Read every value below as a machine-learned estimate of what the stated method would give, not as a calculation or measurement. Some random noise has been added.

Entry for a vacancy with three Te on neighbouring lattice sites in diamond-cubic Ge after capturing Ti at an interstitial site (remark: all defects neutral): surrogate HSE06 interstitial trapping energy = 1.4 eV.
[surrogate HSE06] The Eb (energy released on pairing) for neutral defects for the lithium–vacancy complex (Li_i–V_Ga) in CuAu-I ordered In0.5Ga0.5As (alloy in an ordered configuration) is 2.7 eV.
If surrogate HSE06 is used for the complex formed when one Cl atom in an interstitial position joins a vacant site bordered by one S in substitutional positions in α-Ge (remark: all defects neutral), the resulting incremental interstitial binding energy is about 2.98 eV.
As for Pt at an interstitial site where ZrGe (FeB type) meets Si(111) (remark: an idealized interface), the segregation energy per atom (most stable interface position minus a position inside the semiconductor) with surrogate r²SCAN comes out at -2.15 eV.
The surrogate r²SCAN result for the impurity-modified work of separation of Re-terminated ReB2(0001) (rhenium diboride structure) covered first with 1.2e15 atoms/cm² of N and then with Au(111) (remark: not checked against measurements) is 1.2 J/m2.
The short answer is that the surrogate HSE06 binding energy (positive if they attract) (between neutral defects) for the V<sub>Ga</sub>–Ge<sub>In</sub> pair in monoclinic GaInO<sub>4</sub>Zn (#10, an ordered alloy) is about 2.6 eV.
The surrogate HSE06 number for the binding energy Eb for neutral defects (positive if bound) of the Mn_i–V_Si center in diamond cubic Si is 3.20 eV.
With surrogate HSE06, the binding energy (positive if they attract) (between neutral defects) for the (Te_As + Si_As) complex in AlAs is 1.61 eV.
Using surrogate r²SCAN, we find that the segregation energy (energy change on moving the dopant from inside the semiconductor to its most stable interface site) for an interface between BaGe6 and Si(110) containing the C interstitial (remark: an idealized interface) is -1.0 eV.
The surrogate r²SCAN value of the energy of segregation (dopant at the optimal interface site minus dopant in the semiconductor) for the Cu_i defect in the interfacial region of Mo3Ge/Ge(111) (remark: an idealized interface) is -1.3 eV.
What does surrogate r²SCAN give for the segregation energy (minimum dopant energy over interface sites minus its energy within the semiconductor) of interstitial Cu at the interface between Na and Si(110) (remark: an idealized interface)? -1.8 eV.
Within surrogate r²SCAN, the dopant segregation energy (best interface site relative to the semiconductor interior, negative if the interface is preferred) for S occupying one Si site where amorphous TiO2 meets Si(100) (remark: an idealized interface; a learned potential made the glass) comes to -2.7 eV.
With surrogate HSE06, the attachment energy (one extra neutral interstitial joining a neutral cluster, positive if bound) for a single Zr interstitial held at a vacancy with one B on neighbouring lattice sites in Si-I is about 4.2 eV.
Within surrogate HSE06, the binding energy of the complex (neutral pair from neutral constituents, positive = bound) for substitutional Br on the Si site complexed with substitutional Ga on the Ge site (BrSi–GaGe) in zinc-blende SiGe (an ordered alloy) comes to 2.0 eV.
